The following values are all machine-learning estimates of the named functional's results, rather than calculations or measurements. Some random noise has been added.

At the estimated HSE06 level, the binding energy of the complex (positive if bound) for neutral pair from neutral constituents for the Al_Ti–Sc_i complex in anatase (TiO2) is 3.58 eV.
Note on P on O's site next to Sc on Zr's site in monoclinic ZrO2 (P21/c): Eb (neutral pair from neutral constituents, > 0 is attractive) with estimated HSE06 is 1.55 eV.
For the binding energy (neutral pair from neutral constituents, isolated defects minus complex) for the complex formed by Co in an interstitial position and Zn in an interstitial position (Co$_{i}$–Zn$_{i}$) in beta-Ga$_{2}$O$_{3}$ (No. 12), the estimated HSE06 value is about -0.14 eV.
The table lists the estimated HSE06 binding energy (positive if they attract) (between neutral defects) for a copper interstitial neighboring a palladium interstitial in zinc blende cadmium(II) telluride as 0.5 eV.
System: the Cr_In-Mo_i associate in CuAu-I ordered In0.5Ga0.5As (compositionally ordered alloy); functional: estimated HSE06; binding energy Eb (positive means attraction) for neutral pair from neutral constituents: 1.8 eV.
The binding energy (positive if they attract) (between neutral defects) for a vacancy of Hf next to W on Hf's site in monoclinic HfO2 (P21/c), according to estimated HSE06, is 2.68 eV.
Estimated binding energy of the complex for neutral defects (positive means attraction) for the N-Zn pair (N(i)–Zn(i)) in tetragonal strontium titanate (estimated HSE06): 3.52 eV.
Estimated pairing energy (> 0 is attractive) for neutral defects for a complex of oxygen-site nitrogen and indium-site zirconium in monoclinic InGaZnO4 (P2/m, ordered arrangement of the alloy atoms) (estimated HSE06): 1.8 eV.
With exchange and correlation described by estimated HSE06, the binding energy of the complex for neutral defects (energy cost of separating the pair) for a defect pair of a hafnium interstitial defect and manganese on a lattice site in diamond (C) is about 6.83 eV.
Here the binding energy (positive if they attract) (between neutral defects) for the Te_As–Cu_i center in B3 aluminium arsenide is given by estimated HSE06 as 0.7 eV.
Estimated complex binding energy (positive = bound) for neutral pair from neutral constituents for a vacancy of O next to Sb on O's site in anatase TiO2 (I41/amd) (estimated HSE06): 1.3 eV.
